{"compound": "rhombohedral CoFe2SiTe2", "space_group": "R3m", "system": "(0001)-oriented surface", "method": "ML-r2SCAN", "surface formation energy [J/m2]": 0.07}
{"compound": "orthorhombic PbTa2N4", "space_group": "Pna21", "system": "(110)-oriented surface", "method": "ML-r2SCAN+rVV10", "surface formation energy [J/m2]": 1.31}
{"compound": "monoclinic Ba4Tl4Ga3AsAu8", "space_group": "P21/m", "system": "(013)-oriented surface", "method": "ML-r2SCAN", "surface formation energy [J/m2]": 0.56}
{"compound": "cubic BaO", "space_group": "Fm-3m", "system": "(100)-oriented surface", "method": "ML-r2SCAN+rVV10", "surface formation energy [J/m2]": 0.50}
{"compound": "Ba12Li4Ti5N16", "space_group": "P-1", "system": "(112) surface", "method": "ML-r2SCAN", "surface formation energy [J/m2]": 0.68}
{"compound": "rhombohedral Sr4CoOs2O12", "space_group": "R-3m", "system": "(01-12)-oriented surface", "method": "ML-r2SCAN", "surface formation energy [J/m2]": 0.82}
{"compound": "tetragonal LaMgZnIn2", "space_group": "I-4m2", "system": "(116)-oriented surface", "method": "ML-r2SCAN", "surface formation energy [J/m2]": 0.90}
{"compound": "CaCd5CuAu", "space_group": "P-6m2", "system": "(11-21) surface", "method": "ML-PBEsol", "surface formation energy [J/m2]": 0.79}
{"compound": "monoclinic Cu2GaTeS2", "space_group": "Cc", "system": "(010)-oriented surface", "method": "ML-r2SCAN+rVV10", "surface formation energy [J/m2]": 0.57}
{"compound": "hexagonal Rh3Ga2", "space_group": "P-6m2", "system": "(10-11)-oriented surface", "method": "ML-r2SCAN", "surface formation energy [J/m2]": 1.84}
{"compound": "monoclinic Ba8PdAs2", "space_group": "C2/m", "system": "(001)-oriented surface", "method": "ML-r2SCAN", "surface formation energy [J/m2]": 0.28}
{"compound": "rhombohedral V2SbP7F24", "space_group": "R3m", "system": "(10-11)-oriented surface", "method": "ML-r2SCAN+rVV10", "surface formation energy [J/m2]": 0.10}
{"compound": "Co5Ta3O15", "space_group": "C2/c", "system": "(10-1) surface", "method": "ML-r2SCAN", "surface formation energy [J/m2]": 1.43}
{"compound": "orthorhombic Nb6Mo5Rh", "space_group": "Immm", "system": "(001)-oriented surface", "method": "ML-r2SCAN", "surface formation energy [J/m2]": 2.64}
{"compound": "ScMoN3", "space_group": "C2/c", "system": "(22-1) surface", "method": "ML-r2SCAN", "surface formation energy [J/m2]": 1.28}
{"compound": "tetragonal YCuAs2", "space_group": "P4/nmm", "system": "(101)-oriented surface", "method": "ML-r2SCAN", "surface formation energy [J/m2]": 1.02}
{"compound": "ScNi4Sn6", "space_group": "I-42m", "system": "(001) surface", "method": "ML-r2SCAN", "surface formation energy [J/m2]": 0.79}
{"compound": "tetragonal Y4AuAl3", "space_group": "P4/mmm", "system": "(001)-oriented surface", "method": "ML-r2SCAN", "surface formation energy [J/m2]": 1.31}
{"compound": "monoclinic TaF3", "space_group": "C2/m", "system": "(31-2)-oriented surface", "method": "ML-r2SCAN", "surface formation energy [J/m2]": 0.35}
{"compound": "rhombohedral Na6LiSc14As7S14", "space_group": "R3", "system": "(0001)-oriented surface", "method": "ML-r2SCAN+rVV10", "surface formation energy [J/m2]": 0.60}
{"compound": "rhombohedral Mg4HfS6", "space_group": "R-3c", "system": "(0001)-oriented surface", "method": "ML-r2SCAN", "surface formation energy [J/m2]": 0.50}
{"compound": "V6MoS14", "space_group": "P63/m", "system": "(11-20) surface", "method": "ML-r2SCAN", "surface formation energy [J/m2]": 0.57}
{"compound": "tetragonal InB3P4", "space_group": "I-42m", "system": "(001)-oriented surface", "method": "ML-r2SCAN+rVV10", "surface formation energy [J/m2]": 1.42}
{"compound": "SrNi2Sb2", "space_group": "P4/nmm", "system": "(100) surface", "method": "ML-r2SCAN+rVV10", "surface formation energy [J/m2]": 0.93}